crystal & space group & theory & small-sphere absorption in water over the 400–700 nm range [μm²/μm³] \\
\hline
Au1 Ga2 Y3 & P4/mmm & ML-r2SCAN & 15.7 \\
Bi1 Co1 Te2 & R-3m & ML-r2SCAN & 14.4 \\
Al7 Ir4 Mg3 & C2/m & ML-r2SCAN & 17.4 \\
Er4 N2 Na1 P1 & Amm2 & ML-r2SCAN & 19.6 \\
Mn8Fe6SiMoRu3 & I4mm & ML-r2SCAN & 10.7 \\
Ag1 In1 La2 & P4/mmm & ML-r2SCAN & 21.2 \\
Ga15Bi5P12 & I41md & ML-r2SCAN+rVV10 & 7.20 \\
Au4 Co4 Ga1 Ir10 Sn1 & P42/mmc & ML-r2SCAN & 12.4 \\
Au5 Cu1 Mg6 & Immm & ML-r2SCAN & 8.40 \\
ErMn2CrGe6 & I4/mmm & ML-r2SCAN & 11.0 \\
Ga6 Mg10 V1 & P3 & ML-r2SCAN & 9.00 \\
Ag6GaSb & P4/mmm & ML-r2SCAN & 21.5 \\
Ir7Ag & P-1 & ML-r2SCAN & 7.98 \\
Ga2 Ge1 La2 Mg11 N1 & Pm & ML-r2SCAN & 13.9 \\
Mg10ZnSb6 & P-31m & ML-r2SCAN & 6.85 \\
Ga3 Ge2 La3 Rh1 & P-62m & ML-r2SCAN & 10.5 \\
Cr2 Fe2 Rh1 & I4/mmm & ML-r2SCAN & 9.8 \\
C28 Cu3 Mg14 Mn3 & P3 & ML-r2SCAN & 13.2 \\
Cu4 Si1 Zn3 & R-3m & ML-r2SCAN & 14.1 \\
B2 La1 Os1 & Pnma & ML-r2SCAN & 12.0 \\
C2 Cd1 Te1 Ti4 & P-6m2 & ML-r2SCAN & 16.2 \\
Ac1 Cu3 & R-3m & ML-r2SCAN & 21.9 \\
Sc3GaN & Ibam & ML-r2SCAN & 14.7 \\
RhSnPd2 & Fm-3m & ML-r2SCAN & 19.5 \\